{"compound": "InGa3N4", "space_group": "P-43m", "system": "Sn on In's site", "method": "ML-hybrid DFT (HSE06)", "remark": "further charges may be stable", "trap level E_t − E_v (+/0) [eV]": 2.12}
{"compound": "TiGeO4", "space_group": "F-43m", "system": "interstitial Ge", "method": "ML-r²SCAN with HSE06 band edges", "remark": "further charges may be stable", "trap level E_t − E_v (+/0) [eV]": 4.09}
{"compound": "Lu3Ga5O12", "space_group": "Ia-3d", "system": "Mg on Lu's site", "method": "ML-DD-RSH-CAM", "remark": "further charges may be stable", "trap level E_t − E_v (+/0) [eV]": 1.03}
{"compound": "trigonal BAs3N", "space_group": "P312, no. 149", "system": "vacant N site", "method": "ML-DD-RSH-CAM", "remark": "further charges may be stable", "trap level E_t − E_v (+/0) [eV]": 0.51}
{"compound": "tetragonal Cd5OS4", "space_group": "I-4m2, no. 119", "system": "Gd dopant on a Cd site", "method": "ML-r²SCAN with HSE06 band edges", "remark": "further charges may be stable; 4f levels left out", "trap level E_t − E_v (+/0) [eV]": 1.71}
{"compound": "SrS3", "space_group": "Aea2", "system": "F on S's site", "method": "ML-DD-RSH-CAM", "remark": "further charges may be stable", "trap level E_t − E_v (+/0) [eV]": 0.25}
{"compound": "orthorhombic Rh2MgO4", "space_group": "Pnma, no. 62", "system": "vacant Mg site", "method": "ML-DD-RSH-CAM", "remark": "further charges may be stable", "trap level E_t − E_v (+/0) [eV]": 0.33}
{"compound": "Hf3N4", "space_group": "I-43d", "system": "S on N's site", "method": "ML-hybrid DFT (HSE06)", "remark": "further charges may be stable", "trap level E_t − E_v (+/0) [eV]": 1.95}